A fitted model's guesses.

Formula & Space group & System & Functional & Remark & Result \\
\hline
VIr3Zr2 & #166 & - & ML-r2SCAN, quasi-harmonic to first order & - & r²SCAN orientation-averaged coefficient of linear thermal expansion at 300 K 7.1 ×10⁻⁶ K⁻¹ \\
BaGeSe2 & Pmc21 & - & ML-HSE06 & - & high-frequency relative permittivity 8.1 \\
Ca3Ni2Te3AuC & #11 & - & ML-r2SCAN & - & modulus of elasticity in shear 24.6 GPa \\
MnSi16Ni12AgPt3 & Ima2 & (101) surface & ML-PBEsol & - & E_vac − EF 4.88 eV \\
HfN(100)/single-layer MoSi2N4 junction & - & - & ML-r2SCAN+rVV10 with HSE06 band edges & this method failed a lab check & Schottky barrier height for electrons -0.15 eV \\
InP/ZnTe on GaP0.3125Sb0.6875(110) & - & - & ML-HSE06 + spin-orbit coupling & this method failed a lab check & conduction band offset Ec(second layer) − Ec(first layer) 1.12 eV \\
ScGaB2O6 & #148 & (3-1-21)-oriented surface, from the bulk band edges & ML-r2SCAN+rVV10 & - & IP 8.15 eV \\
ZnBi2O4 bilayer & - & - & ML-r2SCAN+rVV10 & this method failed a lab check & work of separation 0.448 J m-2 \\
Ag2ZrScO3 & #9 & - & ML-r2SCAN & - & predicted electronic band gap 0.00 eV \\
P12H14Hf2Br2 & #2 & - & ML-r2SCAN+rVV10 & - & effective mass of holes 2.28 mₑ \\
Ta5B6 on top of ZnO(000-1) & - & - & ML-r2SCAN with HSE06 band edges & this method failed a lab check & Schottky barrier height for electrons 0.07 eV \\
VPd2 on top of ZnO(10-10) & - & - & ML-r2SCAN with HSE06 band edges & this method failed a lab check & Schottky barrier height for electrons -0.15 eV \\
CaHf0.75Zr0.25O3/AgTaO3 interface, pseudomorphic on BaSn0.5Ge0.5O3(001) & - & - & an ML model of a dielectric-dependent hybrid + spin-orbit coupling & this method failed a lab check & valence band offset Ev(first layer) − Ev(second layer) -0.93 eV \\
Ni2B on top of CdS(000-1) & - & - & ML-r2SCAN with HSE06 band edges & this method failed a lab check & Schottky barrier height for electrons 0.43 eV \\
SrSi4O9 & #4 & - & ML-HSE06 & - & high-frequency relative permittivity 2.56 \\
Ag2MgBa2 & #127 & (310)-oriented surface & ML-r2SCAN & - & E_vac − EF 2.57 eV \\
Sr2Ge(001)/MnTiO3(0001) stack & - & - & ML-r2SCAN+rVV10 with HSE06 band edges & - & valence band offset Ev(film) − Ev(substrate) 2.80 eV \\
MgRb2SiTe4 & #121 & - & ML-HSE06 & - & high-frequency relative permittivity 5.24 \\
Sc6Be3Bi2Se13S2 & Cmcm & - & ML-r2SCAN & - & bulk modulus B 61 GPa \\
GaTiMg & #74 & - & ML-r2SCAN & - & predicted electronic band gap 0.00 eV \\
NiGe on top of InP(100) & - & - & ML-r2SCAN & - & interface energy E_int 0.98 J m-2 \\
bilayer NbOCl2 & - & - & ML-r2SCAN+rVV10 & this method failed a lab check & work of separation 0.218 J m-2 \\
TiS on top of Ge(110) & - & - & ML-r2SCAN with HSE06 band edges & this method failed a lab check & Schottky barrier height for electrons 0.57 eV \\
CdTe0.25S0.75/In0.25Ga0.75As0.3125P0.6875 interface, pseudomorphic on InP(001) & - & - & ML-HSE06 + spin-orbit coupling & this method failed a lab check & valence band offset Ev(first layer) − Ev(second layer) -0.53 eV \\